R-3m RbTmO2(0001) on C2/c CaAl4O7(100); ML-r2SCAN+rVV10 (remark: this method failed a lab check); work per unit area to separate the interface into two free surfaces: 0.35 J m⁻²
P63/mmc MoSe2(0001) contacted by Pm-3m NdB6(111), coincidence cell 2; ML-r2SCAN+rVV10 with HSE06 band edges (remark: this method failed a lab check; 4f levels left out); n-SBH: 0.32 eV